Task: estimate the ML-DFT (r2SCAN) result for the K3Li(SO4)2(10-10) surface (P-3m1).
Answer: E − E_VBM of occupied surface states 0.189 eV

Task: estimate the ML-DFT (r2SCAN) result for the K2Co3S4(001) surface (Ibam).
Answer: E − E_VBM of occupied surface states 0.186 eV

Q: What does ML-r2SCAN+U give for the (1-11) surface of Mn2NiWO6 (P-1)?
A: The E − E_VBM of occupied surface states is 0.215 eV.

Task: estimate the ML-DFT (r2SCAN) result for the BaTiWO6(10-10) surface (P-31c).
Answer: E − E_VBM of occupied surface states 0.189 eV

Q: What does ML-r2SCAN+U give for the (010) surface of InWO4 (C2/c)?
A: The E − E_VBM of occupied surface states is 0.473 eV.

Q: What does ML-DFT (r2SCAN) give for the Ca3Y2O6(103) surface (I4/mmm)?
A: The E − E_VBM of occupied surface states is 0.260 eV.

Task: estimate the ML-DFT (r2SCAN) result for the CsCl-type BaS(110) surface.
Answer: E − E_VBM of occupied surface states 0.404 eV

Task: estimate the ML-DFT (r2SCAN) result for the CaCN2(011) surface (Pnma).
Answer: E − E_VBM of occupied surface states 0.229 eV